## Rb3Pd2Br9 in P63/mmc, (10-10) surface, from the bulk band edges
ML-HSE06 results
ionisation energy: 6.47 eV

## NiAl (110)/ZrS2 monolayer junction
ML-r2SCAN+rVV10 with HSE06 band edges results
remark: this method failed a lab check
n-type Schottky barrier: 0.39 eV

## Mg on c-BN (001)
ML-r2SCAN with HSE06 band edges results
remark: this method failed a lab check
n-type Schottky barrier: 3.11 eV

## K4 Na2 Pr3 Sb3 Se12 in C2/c, no. 15, (010) slab
ML-r2SCAN+rVV10 results
surface energy σ: 0.46 J m-2